Machine-learning estimates, not calculations

## theta-Al2O3, Nb on Al's site next to S on O's site
ML-predicted HSE06 results
remark: shallow levels aren't counted
location of ε(0/-1) above the valence band edge: 6.06 eV

## ZnS, Sb in interstitial configuration in charge state -1, zinc-blende
estimated HSE06 results
hopping barrier for long-range diffusion: 0.86 eV